Neural-network predictions for possibly hypothetical materials (not simulated directly):

| Crystal | Space group | Case | Theory | Formation energy before relaxation [eV] |
|---|---|---|---|---|
| Hf5 Ir3 | I-43d, cubic | neutral vacant hafnium site, Hf-rich | ML-DFT-r2SCAN | 2.92 |